| compound | symmetry | system | method | remark | result |
|---|---|---|---|---|---|
| Fr3Cs3I2Cl4 | P-3m1 | - | ML-r2SCAN+rVV10 | - | bulk elastic modulus 13.3 GPa |
| ClF2GaH2O | P-1 | - | ML-r2SCAN+rVV10 | - | electron effective mass m* 0.49 m_0 |
| (0001)-oriented As2Ni2O8Sr surface | R-3 | from the bulk band edges | ML-r2SCAN+U | - | valence band maximum below the vacuum level 5.72 eV |
| SnMo2O6 | P21 | (11-2) surface | ML-DFT (r2SCAN) | - | vacuum work function 5.09 eV |
| Mg3Nb6O11 (11-20) (P-3m1) deposited on TiS3 (10-1) (P21/m) | - | - | ML-r2SCAN+rVV10 with HSE06 band edges | - | Ev(film) - Ev(substrate) 0.24 eV |
| Fm-3m K2O(111) on R3m NiS(02-21) | - | - | ML-r2SCAN+rVV10 | this method failed a lab check | work of separation (WoS) 0.71 J m⁻² |
| (110)-oriented CoIn5S4Te4 surface | C2 | - | ML-DFT (r2SCAN) | - | surface energy 0.37 J m⁻² |
| CdGaNO | Pca21 | B dopant on a N site (B_N) | ML-r2SCAN with HSE06 band edges | further charges may be stable | (0/−1) defect level above the top of the valence band 1.71 eV |